A fitted model's guesses for known or invented materials (not calculations):

## ErCoSb (F-43m)
ML-HSE06 results
remark: 4f levels left out
estimated band gap: 0.0 eV

## Cu₂CdSiTe₄(001) (I4̄2m) with a Zr(101̄1) (P6₃/mmc) overlayer
ML-r2SCAN+rVV10 results
remark: this method failed a lab check
work of separation: 2.5 J/m²

## PbTiO₃/LaAl₀.₇₅Y₀.₂₅O₃ heterojunction on KTaO₃(001)
an ML model of a dielectric-dependent hybrid + SOC results
remark: this method failed a lab check
hole barrier from the first layer into the second: 1.1 eV

## Im-3m Nb(110) on Pnma SnS(100)
ML-r2SCAN+rVV10 with HSE06 band edges results
remark: this method failed a lab check
electron barrier: 0.3 eV

## Al₂Cd₃Ga₆CoS₁₆ (P3m1)
ML-r2SCAN+rVV10 results
mean electron effective mass: 1.0 m_e

## Ba3Mg2Si2N6 (C2/m)
ML-r²SCAN results
bulk modulus: 96 GPa

## KSiSe₂F (P2₁/m), selenium self-interstitial
ML-r2SCAN with HSE06 band edges results
remark: further charges may be stable
transition level above valence band (0/-1): 2.5 eV

## NaSbO3/SrSnO3 on PbTiO3(001)
an ML model of a dielectric-dependent hybrid + SOC results
remark: this method failed a lab check
hole barrier from the first layer into the second: 0.0 eV